Be4TeO7 (F-43m); ML-r2SCAN; cell volume per atom 9.12 Å^3/atom
yttrium boride (Y4B) (P2/m); ML-r2SCAN; cell volume per atom 28.0 Å^3/atom
molybdenum manganese aluminum carbide (Mo2Mn4Al3C3) (R-3m); ML-r2SCAN; cell volume per atom 11.9 Å^3/atom
FeLu2O6Sb (C2/m); ML-r2SCAN+U; cell volume per atom 12.8 Å^3/atom
barium strontium sulfide (Ba2SrS3) (P-3m1); ML-r2SCAN+rVV10; cell volume per atom 30.8 Å^3/atom
Al2Se8SiSr3 (P-4); ML-r2SCAN+rVV10; cell volume per atom 26.4 Å^3/atom
LiP2S6Zn (P-31c); ML-HSE06+D3; cell volume per atom 19.3 Å^3/atom
Mg-Mn-Ni-Au compound Mg2Mn2NiAu4 (P-3m1); ML-r2SCAN; cell volume per atom 16.3 Å^3/atom
plutonium iridium boride (PuIr4B4) (P42/n); ML-r2SCAN; cell volume per atom 12.8 Å^3/atom
SmMn3VGe3B (Pm); ML-r2SCAN; cell volume per atom 15.5 Å^3/atom
copper tin carbide (Cu4SnC3) (Cm); ML-PBEsol; cell volume per atom 12.5 Å^3/atom
CsO8Sb2Ta (P-3); ML-r2SCAN; cell volume per atom 18.4 Å^3/atom
lanthanum vanadium iron oxide (LaV4FeO9) (C2/c); ML-HSE06; cell volume per atom 11.1 Å^3/atom
francium calcium iodide (Fr4Ca3I10) (I4/mmm); ML-r2SCAN+rVV10; cell volume per atom 47.0 Å^3/atom
Cd2LiMg4NbPt5 (Cm); ML-r2SCAN; cell volume per atom 16.6 Å^3/atom
H6N6O5Zr4 (P21); ML-r2SCAN+rVV10; cell volume per atom 10.18 Å^3/atom